Predictions of a model fitted to DFT for materials that may not exist.

Within ML-r2SCAN+rVV10, amorphous Hf39Co61 at 1.827 g/cm³ (remark: a learned potential made the glass) is found to have a Young's modulus E of 118 GPa.

Within ML-r2SCAN+rVV10, a-Si$_{17.3}$Ca$_{12.4}$Al$_{11.5}$O$_{47.6}$N$_{11.2}$ (remark: a learned potential made the glass) is found to have a Young's modulus E of 101 GPa.

Within ML-r2SCAN+rVV10, amorphous In57Ga18Sn17Zr8 oxide (remark: a learned potential made the glass) is found to have a Young's modulus E of 115 GPa.

amorphous iron-tantalum-boron-phosphorus alloy (81 at.% Fe, 5 at.% Ta, 10 at.% B and 4 at.% P) was studied in ML-DFT-r2SCAN (remark: a learned potential made the glass; the modulus is about 15% above a fully relaxed glass's), where its Young's modulus E equals 155 GPa.

amorphous hafnium aluminum silicon oxynitride (Hf0.65Al0.18Si0.17O0.229N1.12) was studied in ML-r2SCAN+rVV10 (remark: a learned potential made the glass), where its Young's modulus E equals 181 GPa.

Within ML-r2SCAN+rVV10, a-Si-Mg-Al-O (cation ratio Si:Mg:Al = 42:32:26) (remark: a learned potential made the glass) is found to have a Young's modulus E of 100 GPa.

Within ML-r2SCAN+rVV10, amorphous Hf43La33Cr24 oxide (remark: a learned potential made the glass) is found to have a Young's modulus E of 95 GPa.

Within ML-r2SCAN+rVV10, a-B-Si-P-Li-O (cation ratio B:Si:P:Li = 56:26:12:6) (remark: a learned potential made the glass) is found to have a Young's modulus E of 40 GPa.

amorphous Ta52Ni20B17W11 was studied in ML-DFT-r2SCAN (remark: a learned potential made the glass; the modulus is about 15% above a fully relaxed glass's), where its Young's modulus E equals 188 GPa.

Within ML-r2SCAN+rVV10, a-Al-La-B-Si-O (cation ratio Al:La:B:Si = 33:31:20:16) (remark: a learned potential made the glass) is found to have a Young's modulus E of 80 GPa.

amorphous Zr-doped Ta$_{2}$O$_{5}$ (23 cation % Zr) was studied in ML-r2SCAN+rVV10 (remark: a learned potential made the glass), where its Young's modulus E equals 99 GPa.

amorphous Si54C26H10N10 at 2.528 g/cm³ was studied in ML-r2SCAN+rVV10 (remark: a learned potential made the glass), where its Young's modulus E equals 180 GPa.

Within ML-r2SCAN+rVV10, amorphous magnesium-tellurium-sulfur (40 at.% Mg, 14 at.% Te and 46 at.% S) (remark: a learned potential made the glass) is found to have a Young's modulus E of 45 GPa.

Within ML-r2SCAN+rVV10, amorphous Cu70Ti30 oxide (remark: a learned potential made the glass) is found to have a Young's modulus E of 88 GPa.

amorphous magnesium-nitrogen (66 at.% Mg and 34 at.% N, mass density 2.450 g cm⁻³) was studied in ML-r2SCAN+rVV10 (remark: a learned potential made the glass), where its Young's modulus E equals 108 GPa.

amorphous nickel-niobium alloy (88 at.% Ni and 12 at.% Nb) was studied in ML-DFT-r2SCAN (remark: a learned potential made the glass; the modulus is about 15% above a fully relaxed glass's), where its Young's modulus E equals 133 GPa.

a-Si-Ga-O (cation ratio Si:Ga = 64:36) was studied in ML-r2SCAN+rVV10 (remark: a learned potential made the glass), where its Young's modulus E equals 64 GPa.

amorphous Al81Mo19 oxide was studied in ML-r2SCAN+rVV10 (remark: a learned potential made the glass), where its Young's modulus E equals 133 GPa.

Within ML-r2SCAN+rVV10, amorphous Zn47Hf33Y15In5 oxide (remark: a learned potential made the glass) is found to have a Young's modulus E of 113 GPa.

Within ML-r2SCAN+rVV10, a-Ta-Zr-Nb-Ge-O (cation ratio Ta:Zr:Nb:Ge = 38:30:22:10) (remark: a learned potential made the glass) is found to have a Young's modulus E of 93 GPa.

Within ML-r2SCAN+rVV10, amorphous silicon-tellurium-selenium (32 at.% Si, 45 at.% Te and 23 at.% Se) (remark: a learned potential made the glass) is found to have a Young's modulus E of 15 GPa.

Within ML-DFT-r2SCAN, amorphous iron-titanium-niobium alloy (37 at.% Fe, 32 at.% Ti and 31 at.% Nb) (remark: a learned potential made the glass; the modulus is about 15% above a fully relaxed glass's) is found to have a Young's modulus E of 105 GPa.

a-Ta-Al-Y-O (cation ratio Ta:Al:Y = 44:33:23) was studied in ML-r2SCAN+rVV10 (remark: a learned potential made the glass), where its Young's modulus E equals 112 GPa.

amorphous germanium-silicon-tellurium-selenium (33 at.% Ge, 18 at.% Si, 20 at.% Te and 29 at.% Se) was studied in ML-r2SCAN+rVV10 (remark: a learned potential made the glass), where its Young's modulus E equals 29 GPa.

amorphous Ti88Ba12 oxide was studied in ML-r2SCAN+rVV10 (remark: a learned potential made the glass), where its Young's modulus E equals 106 GPa.

amorphous Zr31Hf29Zn22Si18 oxide was studied in ML-r2SCAN+rVV10 (remark: a learned potential made the glass), where its Young's modulus E equals 118 GPa.

Within ML-r2SCAN+rVV10, a-Hf-Si-La-O (cation ratio Hf:Si:La = 70:26:4) (remark: a learned potential made the glass) is found to have a Young's modulus E of 118 GPa.

a-Ta-B-P-O (cation ratio Ta:B:P = 58:23:19) was studied in ML-r2SCAN+rVV10 (remark: a learned potential made the glass), where its Young's modulus E equals 72 GPa.

amorphous zinc-arsenic-selenium (7 at.% Zn, 82 at.% As and 11 at.% Se) was studied in ML-r2SCAN+rVV10 (remark: a learned potential made the glass), where its Young's modulus E equals 30 GPa.

Within ML-r2SCAN+rVV10, amorphous phosphorus-nitrogen-hydrogen (27 at.% P, 54 at.% N and 19 at.% H, mass density 2.679 g cm⁻³) (remark: a learned potential made the glass) is found to have a Young's modulus E of 216 GPa.

a-C:H (4 at.% H, mass density 2.408 g cm⁻³) was studied in ML-r2SCAN+rVV10 (remark: a learned potential made the glass), where its Young's modulus E equals 326 GPa.

Within ML-r2SCAN+rVV10, amorphous Mg-doped HfO$_{2}$ (24 cation % Mg) (remark: a learned potential made the glass) is found to have a Young's modulus E of 147 GPa.